# A fitted model's guesses for possibly hypothetical materials

| Formula | Space group | Case | Method | Remark | Formation energy with Fermi level in mid gap [eV] |
|---|---|---|---|---|---|
| tetragonal MgCdZn₂Te₄ (magnesium cadmium zinc telluride) | I4̄2m | Cl-for-Te substitution, in the growth that favours it most | ML-r²SCAN+rVV10 with HSE06 band edges | further charges may be stable | 1.0 |
| orthorhombic Te₂SO₇ | Pmn2₁ | C-for-O substitution, in the growth that favours it most | ML-r²SCAN+rVV10 with HSE06 band edges | further charges may be stable | 4.3 |